ML estimates for real and hypothetical materials (not first-principles results).

Formula  Functional  Remark  Electron barrier [eV]
Zr2Ag on ZnO(0001)  ML-r2SCAN with HSE06 band edges  this method failed a lab check  -0.34
NbIr/Si (110) metal-semiconductor junction  ML-r2SCAN with HSE06 band edges  this method failed a lab check  0.53
CuAl/BAs (001) metal-semiconductor junction  ML-r2SCAN with HSE06 band edges  this method failed a lab check  1.28
Nb4N5/SiGe (110) metal-semiconductor junction  ML-r2SCAN with HSE06 band edges  this method failed a lab check  0.76
Nb3Ga/GaSb (001) metal-semiconductor junction  ML-r2SCAN with HSE06 band edges  this method failed a lab check  0.43
VB2/Si (111) metal-semiconductor junction, with interfacial Be  ML-r2SCAN with HSE06 band edges  this method failed a lab check  0.59
TaTe2 on ZnO(000-1)  ML-r2SCAN with HSE06 band edges  this method failed a lab check  1.12
YB2 on AlGaAs2(001)  ML-r2SCAN with HSE06 band edges  this method failed a lab check  0.67
VFe on diamond(110)  ML-r2SCAN with HSE06 band edges  this method failed a lab check  4.21
Ta2C on Si(001), with segregated Ti  ML-r2SCAN with HSE06 band edges  this method failed a lab check  0.33
ErAs on SiGe(001)  ML-r2SCAN with HSE06 band edges  this method failed a lab check; 4f levels left out  0.48
Zr5Te4/4H-SiC (0001) metal-semiconductor junction  ML-r2SCAN with HSE06 band edges  this method failed a lab check  1.03
V2C/GaN (0001) metal-semiconductor junction  ML-r2SCAN with HSE06 band edges  this method failed a lab check  0.48
MgB2 on Ge(001)  ML-r2SCAN with HSE06 band edges  this method failed a lab check  0.43
ZrRh3 on InP(001)  ML-r2SCAN with HSE06 band edges  this method failed a lab check  0.38
HfC on AlN(0001)  ML-r2SCAN with HSE06 band edges  this method failed a lab check  3.22
NbH2 on c-BN(110)  ML-r2SCAN with HSE06 band edges  this method failed a lab check  3.19
Er2Pt/InGaAs2 (001) metal-semiconductor junction  ML-r2SCAN with HSE06 band edges  this method failed a lab check; 4f levels left out  -0.37
WP2 on H-terminated diamond(111)  ML-r2SCAN with HSE06 band edges  this method failed a lab check  4.84
VPt/SiGe (001) metal-semiconductor junction  ML-r2SCAN with HSE06 band edges  this method failed a lab check  0.76
CuSe2/AlP (110) metal-semiconductor junction  ML-r2SCAN with HSE06 band edges  this method failed a lab check  0.91
GdSi2 on 6H-SiC(0001)  ML-r2SCAN with HSE06 band edges  this method failed a lab check; 4f levels left out  0.81
Zr3Au/InP (001) metal-semiconductor junction  ML-r2SCAN with HSE06 band edges  this method failed a lab check  0.25
PdGe on GaN(0001)  ML-r2SCAN with HSE06 band edges  this method failed a lab check  1.21
YPt3/ZnO (000-1) metal-semiconductor junction  ML-r2SCAN with HSE06 band edges  this method failed a lab check  0.05
Zr5Pb3/Si (110) metal-semiconductor junction, with interfacial Ca  ML-r2SCAN with HSE06 band edges  this method failed a lab check  0.28
ScAs/AlN (000-1) metal-semiconductor junction  ML-r2SCAN with HSE06 band edges  this method failed a lab check  2.37
LaIr5/Si (001) metal-semiconductor junction  ML-r2SCAN with HSE06 band edges  this method failed a lab check  0.51
PtTe/Cd2SeTe (110) metal-semiconductor junction  ML-r2SCAN with HSE06 band edges  this method failed a lab check  0.26
Os/ZnO (0001) metal-semiconductor junction  ML-r2SCAN with HSE06 band edges  this method failed a lab check  0.87
ScRe2/4H-SiC (000-1) metal-semiconductor junction  ML-r2SCAN with HSE06 band edges  this method failed a lab check  1.07
NbCrN on Ga2AsSb(001)  ML-r2SCAN with HSE06 band edges  this method failed a lab check  0.05